Surrogate-model predictions

compound & functional & remark & work of separation [J/m²] \\
\hline
stannite-type Cu$_{2}$CdSnTe$_{4}$(101) with a tetragonal MnAl(001) overlayer & surrogate r2SCAN+rVV10 & this method failed a lab check: work of separation & 1.97 \\